Machine-learning estimates, not calculations

Formula & Symmetry & Case & Theory & Result \\
\hline
β-Ga2O3 & - & Ge at a site normally held by Ga and C substituting for O side by side & estimated HSE06 & binding energy (positive if they attract) (C_O(0) + Ge_Ga(+1) → C_O–Ge_Ga(+1)) 0.35 eV \\
sinoite (Si2N2O) & - & C on N's site next to Ga on Si's site & ML-HSE06 & binding energy of the pair in charge state -2 -1.16 eV \\
hexagonal BN & - & Ag on B's site next to interstitial Be & surrogate HSE06 & binding energy associated with Ag_B(-1) + Be_i(+2) → Ag_B–Be_i(+1) 4.3 eV \\
α-Al2O3 & R-3c & Zr-on-Al substitution next to Sn on the Al sublattice & estimated HSE06 & binding energy in the neutral charge state 2.07 eV \\
anatase (TiO2) & - & Ti on O's site next to interstitial Ni & ML-HSE06 & fixed-charge binding energy (q = +4) 0.23 eV \\
hafnon, HfSiO4 & - & Al replacing a Si atom paired with a Re atom occupying a Si site & ML-HSE06 & charge-conserving binding energy for Al_Si(-1) + Re_Si(+1) → Al_Si–Re_Si(0) 0.32 eV \\
4H-SiC & P63mc & first-neighbour pair formed by substitutional Ca on the Si site and Y on the Si sublattice & ML-HSE06 & association energy for Ca_Si(0) + Y_Si(-1) → Ca_Si–Y_Si(-1) 0.37 eV \\
bixbyite In2O3 & - & 1NN complex of Re occupying one In site with a single Sn atom replacing In & estimated HSE06 & binding energy of the neutral pair -0.27 eV \\
CuAu-type InGaAs2 & - & Ti_Ga-Zn_Ga complex, an ordered alloy & ML-estimated HSE06 & charge-conserving binding energy for Ti_Ga(+1) + Zn_Ga(-1) → Ti_Ga–Zn_Ga(0) 0.28 eV \\
silicon & - & complex of an extra, interstitial Cr atom and a Cr interstitial & ML-estimated HSE06 & E_B (neutral) 0.98 eV \\
wurtzite AlN & P63mc & nearest-neighbour pair of the As-on-N substitution and the Mn_Al substitutional defect & estimated HSE06 & complex binding energy, As_N(0) + Mn_Al(0) → As_N–Mn_Al(0) 1.03 eV \\
hexagonal La2O3 & P-3m1 & Al in place of one La atom next to a Si atom occupying a La site & surrogate HSE06 & binding energy with pair and constituents neutral 0.21 eV \\
wurtzite GaN & - & interstitial Ga beside a Be_i interstitial & ML-predicted HSE06 & reaction energy gain for Be_i(+2) + Ga_i(+1) + 2 e⁻ → Be_i–Ga_i(+1) 0.7 eV \\
monoclinic ZrO2 & - & Hf_Zr substitution next to Li at a Zr site & ML-estimated HSE06 & complex binding energy for total charge -1 0.04 eV \\
diamond & - & K_i interstitial beside N substituting for C & ML-predicted HSE06 & binding energy (positive if they attract) (N_C(-1) + K_i(+1) → N_C–K_i(0)) 2.66 eV \\
monoclinic HfO2 & P21/c & single Mn interstitial with interstitial Na as its nearest neighbour & ML-estimated HSE06 & binding energy of the 0 complex 0.53 eV \\
cubic GaAs & - & In_Ga substitution next to tantalum replacing a gallium atom & surrogate HSE06 & binding energy (positive if they attract) (In_Ga(0) + Ta_Ga(0) → In_Ga–Ta_Ga(0)) 0.06 eV \\
argutite (GeO2) & - & complex of a Nb atom occupying a Ge site and a Fe interstitial & ML-HSE06 & binding energy with pair and constituents neutral 0.37 eV \\
bulk 2H-MoS2 & - & interstitial Li beside substitutional Ca on the Mo sublattice & ML-HSE06 & binding energy (positive if they attract) (Ca_Mo(-2) + Li_i(+1) → Ca_Mo–Li_i(-1)) 0.94 eV \\
β-Si3N4 & - & nearest-neighbor pair of iodine at a nitrogen site and substitutional aluminum on the silicon sublattice & estimated HSE06 & binding energy (Fermi level at mid-gap) 1.67 eV \\
MgO & Fm-3m & Be on Mg's site next to a vacancy of Mg & estimated HSE06 & binding energy (positive if they attract) (Be_Mg(+1) + v_Mg(0) → Be_Mg–v_Mg(+1)) 1.02 eV \\
HfZrO4 & Pc & 1NN complex of one Y atom in place of a host Zr atom with interstitial Li, an ordered alloy & estimated HSE06 & charge-conserving binding energy for Y_Zr(0) + Li_i(+1) → Y_Zr–Li_i(+1) 0.1 eV \\
wurtzite ZnO & - & Lu_Zn-Zn_i pair & ML-estimated HSE06 & pair binding energy for a Fermi level at the conduction band's bottom -0.27 eV \\
diamond-cubic Ge & - & P at a site normally held by Ge immediately neighbouring a single Na interstitial & ML-estimated HSE06 & binding energy of the +2 complex -0.36 eV \\